Wherever a method is named below, the value is a machine-learned estimate of what it would give, not a calculation or measurement. Some random noise has been added.

Applied to nitrogen occupying one Si site sitting between the Pd5B2 film and the Si (111) surface (remark: an idealized interface), ML-predicted r2SCAN meta-GGA gives the dopant segregation energy as -1.95 eV.
In this work, the segregation energy (negative when the best interface site is more stable than a site inside the semiconductor) for the Be_Ge substitutional defect at the Ge (110) face beneath a layer of Be (remark: an idealized interface) at the ML-predicted r2SCAN meta-GGA level is -1.22 eV.
The value we adopt for the ML-predicted r2SCAN meta-GGA interfacial segregation energy (energy at the preferred interface site, taking the semiconductor interior as zero) of the Zr_i defect where NiSi meets Ge (111) (remark: an idealized interface) is about -2.59 eV.
With ML-predicted r2SCAN meta-GGA, the segregation energy (minimum dopant energy over interface sites minus its energy within the semiconductor) for the zinc-on-Si substitution placed at the TaNi3 (relaxed from COD 1522612)-on-Si (100) interface (remark: an idealized interface) is about -1.33 eV.
The entry for one niobium atom in an interstitial position at the buried interface of Hf3Ge2-covered Si (100) (remark: an idealized interface) records the ML-predicted r2SCAN meta-GGA interfacial segregation energy (energy at the preferred interface site, taking the semiconductor interior as zero) as -2.0 eV.
The ML-predicted r2SCAN meta-GGA value of the interface segregation energy (lowest-energy interface site minus semiconductor bulk site) for an extra sodium atom between lattice sites at the plane of contact between La2Ni3 and Ge (110) (remark: an idealized interface) is about -0.5 eV.
ML-predicted r2SCAN meta-GGA predicts the interfacial dopant segregation energy for antimony substituting for Si located at the Si (110)/Zn (hcp) boundary (remark: an idealized interface) to be about -1.03 eV.
The ML-predicted r2SCAN meta-GGA result for the interfacial dopant segregation energy of one tin atom in place of a host Ge atom at the boundary between Ge (100) and a film of Er3Si5 (AlB2 type with ordered vacancies) (remark: an idealized interface) is about -0.1 eV.
